Estimates, from a fitted model

# ML-estimated bulk modulus [GPa]; ML-estimated volume per atom [Å³]; ML-estimated Vickers hardness [GPa]
PrOs2.44Si0.56C, 215 15.3 9.8
SiW2, 293 14.3 14.7
Cs2CuF4, 27.1 20 1.76
AgTe4Rh, 56 25 1.92
LiSr2TiO4F, 89 13.1 6.1
La2AsSb, 69 32 3.41
SrCoGa, 39.7 24 3.16
Fe0.2Ti1.8O3, 193 10.6 11.5
K2RbCu2MoF11, 30.9 15.6 1.86
YLi, 29.7 27 0.487
CdAg2I4, 12.9 37 0.54
SeFeF (P63/mmc), 54 16.3 2.91
NdFeSbO0.97F0.03, 82 19.0 4.41
Co(GaS2)2, 43.4 19.9 3.99
GaW2C, 257 13.0 6.2
Fe2S3O8 (P63mc), 39.3 13.5 3.00